# A fitted model's guesses for possibly hypothetical materials (not first-principles results)

Formula	Space group	Theory	ρλ product along the best axis [×10⁻¹⁶ Ω m²]
Au3 Ge12 In1	P4/mmm, tetragonal	ML-r2SCAN	13.0
Ga12 Ge12 Hg1 Mg6 Zn1	Cmcm, orthorhombic	ML-r2SCAN	17.1
Zr6Sn2B	Fmm2	ML-r2SCAN	11.5
Hf2 Mg1 Pd3	P4/mmm, tetragonal	ML-r2SCAN	8.7
Ti2Mo4C3Sb3	C2/c	ML-r2SCAN	14.5
Co2 Sn1	C2/m, monoclinic	ML-r2SCAN	11.1
ordered La<sub>3</sub>In<sub>0.75</sub>Ga<sub>0.25</sub>	P4/mmm, tetragonal	ML-r2SCAN	15.4
Al1 Er2 Ge2 Pt1 Si2	P-3m1, trigonal	ML-r2SCAN	20.4